However they are worded, all statements below give machine-learned estimates of the named method's results, not calculations or measurements. Some random noise has been added.

Density functional theory with ML-predicted r2SCAN puts the segregation energy (minimum dopant energy over interface sites minus its energy within the semiconductor) for Nb at an interstitial site at the interface of Rh2Ge on Si(001) (remark: an idealized interface) at -2.0 eV.
The binding energy that ML-predicted HSE06 assigns to a single Nb atom replacing Zn directly beside the Cr_i defect in wurtzite ZnO (remark: all defects neutral) is 1.17 eV.
Q: What is the ML-predicted r2SCAN segregation energy per dopant atom for the Sb/SiGe(001) interface with an interstitial Mo atom (remark: an idealized interface)? A: -1.37 eV.
We report the ML-predicted HSE06 pair binding energy (energy of the isolated neutral defects minus that of the neutral pair) for a single Be atom replacing Si as a nearest neighbour of the W-on-Si substitution in Si (Fd-3m) as about 0.75 eV.
Our ML-predicted HSE06 estimate of the capture energy (drop in energy on adding one neutral interstitial to the neutral cluster) for a complex of one vacancy and one Be on adjoining lattice sites in Ge with one vanadium atom in an interstitial position attached is 2.7 eV.
For the Sr_Ti substitutional defect next to an extra Au atom between lattice sites in TiO2 (P42/mnm), the ML-predicted HSE06 defect-pair binding energy (all species neutral, positive for attraction) is 1.8 eV.
In the ML-predicted HSE06 description of a single La atom replacing Si directly beside Zn at a site normally held by Ge in SiGe, ordered as zinc blende (the real alloy is random) (remark: all defects neutral), the binding energy is 1.8 eV.
Estimated impurity-modified work of separation for Bi(0001) deposited over 12.3 atoms of B per square nanometre on C49-type HfSi2(111) (remark: this method has passed no lab check, and failed one on pairs that react) (ML-predicted r2SCAN+rVV10): 0.7 J/m2.
Our ML-predicted HSE06 estimate of the defect-pair binding energy (all species neutral, positive for attraction) for the nearest-neighbour pair of the Sb-on-Si substitution and the Zr_Si substitutional defect in SiGe, ordered as zinc blende (the real alloy is random) is 0.6 eV.
When a defect pair in InGaZnO4 (P2/m) with the S_i defect next to a single Fe atom replacing Zn is treated with ML-predicted HSE06, the pair binding strength (energy by which the neutral pair lies below its separate neutral constituents) is about 3.3 eV.
The value we adopt for the ML-predicted r2SCAN best-site segregation energy of In on a host lattice site at the buried interface of Lu5Si3-covered Ge(001) (remark: an idealized interface) is -0.84 eV.
For the binding energy (energy released when two neutral defects form a neutral pair) for an interstitial Ta atom and a single As atom replacing S on neighbouring sites in bulk 2H-MoS2, the ML-predicted HSE06 value is 1.9 eV.
Question: For one Te atom in place of a host Se atom next to an adsorbed W atom in monolayer WSe2, what is the pair binding energy (energy of the isolated neutral defects minus that of the neutral pair) in ML-predicted HSE06? Answer: -0.81 eV.
What does ML-predicted r2SCAN give for the bulk-to-interface segregation energy of Nb at an interstitial site at the interface between ZrSi2 (C49) and Ge(111) (remark: an idealized interface)? -2.6 eV.
Density functional theory with ML-predicted HSE06 puts the pairwise binding energy for a single Hf atom replacing Ge paired with the Bi_Ge substitutional defect at nearest-neighbour distance in SiGe (remark: all defects neutral) at 0.6 eV.
The ML-predicted HSE06 result for the binding energy (cost of moving the two defects far apart, all species neutral) of the Bi_Si substitutional defect in the first coordination shell of one Hf atom in an interstitial position in SiC (F-43m) is about 0.46 eV.
System: the TiAl(101)/HfO2(111) (baddeleyite structure) stack with an amount of S equivalent to 0.86 ML between the layers (remark: not checked against measurements); functional: ML-predicted r2SCAN; separation energy per unit area (after relaxation, impurity kept on the side that minimizes the energy): about 0.1 J/m².
